compound & space group & functional & refractive index at long wavelengths \\
\hline
NaMnIrO$_6$ & C2, monoclinic & ML-r2SCAN shifted to the HSE06 gap & 3.05 \\
Hg$_2$ZnTeSe$_5$ & R3c, rhombohedral & ML-r2SCAN+rVV10 shifted to the HSE06 gap & 3.39 \\
CsPaH$_2$Br$_8$ & P-1, triclinic & ML-r2SCAN+rVV10 shifted to the HSE06 gap & 1.84 \\
Pt$_2$Rb$_{14}$Ga$_3$O$_8$I$_{15}$ & R-3, rhombohedral & ML-r2SCAN shifted to the HSE06 gap & 1.82 \\
Cs2Rb3Tl5Cl10 & Aea2 & ML-r2SCAN+rVV10 shifted to the HSE06 gap & 1.83 \\
Ca$_3$NbP$_3$O & Pnma, orthorhombic & ML-r2SCAN shifted to the HSE06 gap & 2.77 \\
NaLaS2 & R-3m & ML-r2SCAN shifted to the HSE06 gap & 2.20 \\
YCuMgSe$_3$ & Cmcm, orthorhombic & ML-r2SCAN shifted to the HSE06 gap & 2.73 \\
trigonal kalsilite (KAlSiO$_4$) & - & ML-r2SCAN shifted to the HSE06 gap & 1.518 \\
CsSc(CO3)2 & C2/c & ML-r2SCAN shifted to the HSE06 gap & 1.67 \\
CeGdO$_2$I$_2$ & P4mm, tetragonal & ML-r2SCAN+rVV10 shifted to the HSE06 gap & 2.01 \\
Cs$_2$Sr(CO$_3$)$_2$ & C2, monoclinic & ML-r2SCAN shifted to the HSE06 gap & 1.62 \\